HfB2 on BP(110) | ML-r2SCAN | interface energy 2.6 J/m²
PdGa5/InGaAs2(001) Schottky contact | ML-r2SCAN | interface energy 0.5 J/m²
RhPb/AlAs(001) Schottky contact | ML-r2SCAN | interface energy 0.6 J/m²
Sb/H-terminated diamond(110) Schottky contact | ML-r2SCAN | interface energy -0.5 J/m²
VSi2/BAs(110) Schottky contact | ML-r2SCAN | interface energy 1.8 J/m²
ScSi/ZnTe(110) Schottky contact | ML-r2SCAN | interface energy 0.1 J/m²
Ta2Co on 4H-SiC(0001) | ML-r2SCAN | interface energy 1.7 J/m²
V3Pt/CdZnTe2(001) Schottky contact | ML-r2SCAN | interface energy 1.3 J/m²
TaS2 on 4H-SiC(0001) | ML-r2SCAN | interface energy 1.4 J/m²
AuAl2/GaSb(100) Schottky contact | ML-r2SCAN | interface energy 0.8 J/m²
Ru2B3 on InP(001) | ML-r2SCAN | interface energy 1.1 J/m²
ScAs/c-BN(110) Schottky contact | ML-r2SCAN | interface energy 3.0 J/m²
YH2 on β-Ga2O3(010) | ML-r2SCAN | interface energy -1.7 J/m²
YPt3/AlN(10-10) Schottky contact | ML-r2SCAN | interface energy 1.6 J/m²
TiCu on 4H-SiC(0001) | ML-r2SCAN | interface energy 1.1 J/m²
Ru2Si/In2AsP(001) Schottky contact | ML-r2SCAN | interface energy 0.9 J/m²